Rough figures, taken from calculations and perturbed at random

compound	symmetry	system	functional	remark	result
YOF	R-3m	Ga migration by the vacancy mechanism, rhombohedral, on Y's site, paired with a vacancy of Y, charge -3	approximate HSE06	-	migration barrier (within the (0 0 1) plane) 3.28 eV
gallium nitride (GaN)	-	F in an interstitial position next to a substitutional Be impurity at the Ga site	approximate HSE06	Be_Ga–F_i can rearrange into a lower defect; F_i can rearrange into a lower defect	binding energy (positive if they attract) (Be_Ga(-1) + F_i(-1) → Be_Ga–F_i(-2)) -0.61 eV
alpha-quartz silica	P3₂21	substitutional Zr impurity at the Si site next to a substitutional C impurity at the O site	approximate HSE06	C_O–Zr_Si(-1) has rearranged away from the named sites	binding energy (positive if they attract) (C_O(-1) + Zr_Si(0) → C_O–Zr_Si(-1)) 0.66 eV
aluminum nitride (AlN)	-	substitutional Ge impurity at the Al site next to a substitutional Ca impurity at the Al site	approximate HSE06	-	binding energy (positive if they attract) (Ca_Al(+1) + Ge_Al(+1) → Ca_Al–Ge_Al(+2)) 0.13 eV
beta-Ga2O3	C2/m	Zn on Ga's site next to interstitial Ga	approximate HSE06	-	binding energy (positive if they attract) (between neutral defects) 4.11 eV
monoclinic HfO2	P21/c	vacancy of Hf next to a vacancy of O	approximate HSE06	v_Hf–v_O(-4) may not be converged	transition level above valence band (-3/-4) 5.79 eV
2H-tungsten diselenide	P6₃/mmc	vacant W site next to a substitutional Re impurity at the W site	approximate HSE06	the donor level of Re_W is probably too deep	binding energy (positive if they attract) (Fermi level at mid-gap) 0.83 eV
alpha-alumina	R3̄c	O interstitial next to a substitutional Hf impurity at the Al site	approximate HSE06	-	binding energy (positive if they attract) (Hf_Al(+1) + O_i(-2) → Hf_Al–O_i(-1)) 2.81 eV
cubic zinc sulfide (ZnS)	F4̄3m	migration of the Cu_Zn–Va_Zn pair, zinc-blende, charge state -3	approximate r2SCAN	The guest and the vacancy have formal charges of one sign, so they may repel, and be kept together only by the definition	migration barrier (in all three dimensions) 1.53 eV
monoclinic zirconia	P2₁/c	O interstitial next to a substitutional Ti impurity at the Zr site	approximate HSE06	-	binding energy (positive if they attract) (Ti_Zr(0) + O_i(0) → Ti_Zr–O_i(0)) 0.12 eV
tetragonal tin dioxide (SnO₂)	P4₂/mnm	migration of the Ta_Sn–Va_Sn pair, rutile, charge state -3	approximate HSE06	-	migration barrier (along [0 0 1]) 3.27 eV
monoclinic ordered Hf₀.₅Zr₀.₅O₂	Pc	substitutional Sc impurity at the Hf site next to a substitutional Al impurity at the Hf site, an ordered alloy	approximate HSE06	the host may rearrange around Al_Hf–Sc_Hf(+1); the host may rearrange around Al_Hf(+1); the host may rearrange around Sc_Hf(+1)	binding energy (positive if they attract) (Fermi level at the host's own trapped hole's level) 1.17 eV
hexagonal molybdenum disulfide (MoS₂)	P6₃/mmc	interstitial In diffusion, bulk 2H, charge state +1	approximate HSE06	r2SCAN's barrier changed by -0.25 eV from the smaller supercell to the larger, so it may not be converged in the cell's size	migration barrier (within the (0 0 1) plane) 1.36 eV
4H-SiC	P63mc	Be on Si's site next to Be on Si's site	approximate HSE06	Be_Si–Be_Si(-4) may not be converged; Be_Si–Be_Si can rearrange into a lower defect	binding energy (positive if they attract) (Fermi level at the conduction band's bottom) -1.82 eV
zinc oxide (ZnO)	-	vacant Zn site next to a substitutional Si impurity at the Zn site	approximate HSE06	-	transition level below conduction band (+1/0) 1.74 eV
diamond cubic Si	Fd-3m	B on Si's site next to interstitial O	approximate HSE06	-	binding energy (positive if they attract) (Fermi level at the valence band's top) 0.5 eV